Estimates, from a fitted model

Table. ML-estimated formation enthalpy per atom [eV atom⁻¹].
Dy₃As₄Cl₃O₉ = -2.4
PdCrSb = -0.32
TiMn₂Si = -0.53
RbZrF₅ = -3.8
Zr2HfO6 = -3.8
TmFO = -4.2
Sc3Ag9Nb2F28 = -2.6
Ta₅Pd₃ = -0.26